- Mo3Be (Pm-3n), Mo migration by the vacancy mechanism, path: the easiest: ML-r2SCAN on a learned potential's paths migration energy barrier 1.18 eV
- amorphous Si17Ge30Ga13Se40: ML-r2SCAN+D3 (remark: a learned potential made the glass) ΔEf -0.18 eV per atom
- Pd2Rh (I4/mmm), (213) surface: ML-r2SCAN vacuum work function 4.88 eV
- orthorhombic Ag₂GeO₃ (P2₁2₁2₁, orthorhombic), N at the O position: ML-r2SCAN with HSE06 band edges (remark: further charges may be stable) trap level Et − Ev (0/1+) 0.24 eV
- monoclinic V₄NiB₄ (C2/m, monoclinic), (011) surface: ML-r2SCAN γ_surf 3.55 J m-2
- triclinic Nb₃VCr₁₂Ge₄ (P1̄, triclinic): ML-r2SCAN bulk modulus K 127 GPa
- monoclinic VH₁₆C₁₀I₂NO₂ (P2₁/c, monoclinic): ML-r2SCAN+rVV10 hole effective mass mh* 6.8 m0
- SrSn0.25Ti0.75O3/CaZrO3 on KTaO3(001): an ML model of a dielectric-dependent hybrid + SOC (remark: this method failed a lab check) Ec(CaZrO₃) - Ec(SrSn₀.₂₅Ti₀.₇₅O₃) 2.01 eV